Estimates, from a fitted model

Columns: ML-estimated work function [eV]; ML-estimated enthalpy of formation from the elements [eV atom⁻¹]
ScRh12 (I4/mmm) = 4.97 -0.16
Y2Tm3Pd2 = 2.87 -0.63
SbTe2 = 5.08 -0.08
LuBiO3 (P6_3cm) = 4.44 -2.54
TlBi0.31Sb0.69Te2 = 4.77 -0.23
Zn1.5Se0.5N2 = 5.18 -0.10
W2Ge = 4.53 0.05
TlBi0.17Sb0.83Te2 (R-3m) = 4.75 -0.23
MnGe2 = 4.46 -0.07
yttrium monocarbide = 2.83 -0.56
ErPRuO6 = 5.38 -2.56
La0.14Sr0.86B6 = 2.85 -0.46
DyO6 = 5.51 -1.13
Ba2Sc4Zn4SeS11 = 4.69 -1.79
NiBa = 2.29 -0.05
CeW6 = 3.23 0.05